Estimated by a model fitted to DFT

ferroelectric orthorhombic HfO2, Se on O's site next to interstitial N by ML-HSE06 -> binding energy of the -3 complex 0.37 eV
4H-silicon carbide (P63mc, hexagonal), vanadium incorporated on the Si sublattice next to Ge incorporated on the C sublattice by ML-predicted DFT-HSE06 -> binding energy of the complex for (Ge_C-vanadium_Si)⁻¹ from Ge_C⁰ + vanadium_Si⁻¹ (isolated defects minus complex) 0.34 eV
zinc-blende ZnS, substitutional C on the S site in the first coordination shell of an extra Li atom between lattice sites by ML-HSE06 -> binding energy for all-neutral constituents 3.27 eV
bixbyite In2O3 (Ia-3), nearest-neighbor pair of a Cr_i interstitial and a Mo atom occupying an In site by ML-estimated HSE06 -> binding energy (positive if they attract) (Mo_In(+2) + Cr_i(+1) → Mo_In–Cr_i(+3)) -0.22 eV
InGaZnO4 (P2/m), complex of substitutional N on the O sublattice and Nb at a Zn site, an ordered alloy by ML-HSE06 -> fixed-charge binding energy (q = +1) 1.32 eV
wurtzite BeO (P63mc), complex of interstitial Cu and C at an interstitial site at nearest-neighbour separation by surrogate HSE06 -> binding energy, neutral complex from neutral partners 3.69 eV
zinc-blende GaSb (F-43m), niobium atom occupying a gallium site beside carbon substituting for antimony by estimated HSE06 -> binding energy at E_F = the valence band's top 0.15 eV
zinc-blende InP, P on In's site next to interstitial C by ML-estimated HSE06 -> neutral complex dissociation energy 2.27 eV
bixbyite Y2O3, complex of the Hf_Y substitutional defect and interstitial Ni at nearest-neighbour separation by ML-predicted HSE06 -> neutral binding energy 0.45 eV
alpha-Al2O3 (R-3c), Y_Al substitution next to an extra, interstitial C atom by surrogate HSE06 -> binding energy (positive if they attract) (between neutral defects) 0.48 eV
zinc-blende GaAs, extra, interstitial chromium atom paired with interstitial gallium by ML-predicted HSE06 -> binding energy in the neutral charge state 0.79 eV
wurtzite GaN (P63mc), O_i interstitial beside iron at a gallium site by estimated HSE06 -> binding energy of the complex formed via Fe_Ga(0) + O_i(-2) → Fe_Ga–O_i(-2) 0.42 eV